Surrogate-model predictions

a film of pyrite-type PdSb₂ (100) on cubic BaO (100) was studied in ML-r2SCAN+rVV10 (remark: this method failed a lab check), where its separation work equals 0.58 J/m2.
Within ML-r2SCAN+rVV10, monoclinic La₁₃H₈ClCuN₅O (space group P2₁/m) is found to have a predicted E_g of 0.00 eV.
Within ML-HSE06 hybrid DFT, hexagonal LiYO₂ (space group P6₃/mmc) is found to have an electronic contribution to the dielectric constant of 3.25.
Fm-3m LuN(100) on P4/nmm BiOF(001) was studied in ML-r2SCAN+rVV10 with HSE06 band edges, where its VBO (LuN − BiOF) equals 3.59 eV.
In on the As site in trigonal indium arsenide (space group P3̄m1) was studied in ML-HSE06 hybrid DFT (remark: further charges may be stable), where its (0/-1) defect level above the top of the valence band equals 0.37 eV.
monolayer PtS2 on Ni(100) was studied in ML-r2SCAN+rVV10 with HSE06 band edges (remark: this method failed a lab check), where its Schottky barrier Φ_n equals 1.25 eV.
the tetragonal ThOTe (001)/orthorhombic P (010) interface was studied in ML-r2SCAN+rVV10 with HSE06 band edges, where its VBO (ThOTe − P) equals -0.79 eV.
Within ML-r2SCAN meta-GGA, hexagonal Co₇Cu (space group P6̄m2) is found to have a G-modulus of 90 GPa.